Estimated by a model fitted to DFT

At the estimated r2SCAN+rVV10 level, C2/m NbSb2(001) on R-3c Ga2O3(01-12) (remark: this method failed a lab check: work of separation) shows a work of separation of 2.5 J/m². At the estimated r2SCAN+rVV10 level, the orthorhombic Ir2Si(001)/rhombohedral B6As(01-12) interface (remark: this method failed a lab check: work of separation) shows a work of separation of 3.1 J/m². According to estimated r2SCAN+rVV10, Im-3m Cr(110) on Fm-3m Ni(100) has a work of separation of 5.4 J/m². At the estimated r2SCAN+rVV10 level, the CuAu-type NbIr(100)/anti-ThCr2Si2-type Gd2BiO2(101) interface shows a work of separation of 2.7 J/m². According to estimated r2SCAN+rVV10, Pnma ZrGe(110) on Pm-3n Nb3Sn(100) has a work of separation of 3.5 J/m². According to estimated r2SCAN+rVV10, the cubic NbC(100)/orthorhombic ScGe(111) interface has a work of separation of 2.1 J/m². According to estimated r2SCAN+rVV10, Ccce AuSn4(001) on I4/mmm In(110) has a work of separation of 1 J/m². At the estimated r2SCAN+rVV10 level, the orthorhombic YSi(010)/tetragonal AlInAs2(112) [zincblende (110)] interface (remark: this method failed a lab check: work of separation) shows a work of separation of 1.4 J/m². According to estimated r2SCAN+rVV10, the SrSnO3(001)–Ca(001) interface (remark: this method failed a lab check: a work of adhesion's change between two substrates) has a work of separation of 2.7 J/m². At the estimated r2SCAN+rVV10 level, Fm-3m ZrN(100) on P-3m1 Ta2C(0001) shows a work of separation of 2.8 J/m². At the estimated r2SCAN+rVV10 level, the tetragonal Pd4Se(110)/TiAl3-type NbGa3(001) interface shows a work of separation of 3.5 J/m². At the estimated r2SCAN+rVV10 level, Pm-3m RuAl(110) on F-43m BN(110) (remark: this method failed a lab check: work of separation) shows a work of separation of 2.4 J/m². At the estimated r2SCAN+rVV10 level, the NbB(010)–Tl(0001) interface (remark: this method has passed no lab check, and failed one on pairs that react) shows a work of separation of 2.3 J/m². At the estimated r2SCAN+rVV10 level, the tetragonal YSi2(103)/tetragonal FePt(001) interface shows a work of separation of 5 J/m². According to estimated r2SCAN+rVV10, I4/mmm Sr2TiO4(001) on Fd-3m Si(111) has a work of separation of 1.6 J/m². At the estimated r2SCAN+rVV10 level, the orthorhombic Pd3Te2(110)/rhombohedral NaErS2(0001) interface (remark: this method failed a lab check: work of separation) shows a work of separation of 0.7 J/m². According to estimated r2SCAN+rVV10, the tetragonal WSi2(110)/cubic HfN(100) interface has a work of separation of 2.8 J/m². According to estimated r2SCAN+rVV10, the hexagonal HfB2(10-11)/hexagonal Ti(10-10) interface has a work of separation of 4.5 J/m². According to estimated r2SCAN+rVV10, the TiO2-ended BaTiO3(001)–Ga(010) interface (remark: this method failed a lab check: a work of adhesion's change between two substrates) has a work of separation of 1 J/m². At the estimated r2SCAN+rVV10 level, the cubic Fe(110)/cubic La2O3(110) interface (remark: this method failed a lab check: work of separation) shows a work of separation of 0.8 J/m². According to estimated r2SCAN+rVV10, the trigonal CaMg2As2(10-11)/tetragonal GeO2(101) interface has a work of separation of 1 J/m². According to estimated r2SCAN+rVV10, P63/mmc Zr3Al3C5(0001) on Fm-3m Tl2PtCl6(111) (remark: this method failed a lab check: work of separation) has a work of separation of 2.1 J/m². According to estimated r2SCAN+rVV10, the bct In(101)/rhombohedral RbSmS2(10-14) interface (remark: this method failed a lab check: work of separation) has a work of separation of 0.6 J/m². According to estimated r2SCAN+rVV10, the body-centered cubic Nb(110)/monoclinic MoO2(10-1) interface has a work of separation of 3.5 J/m².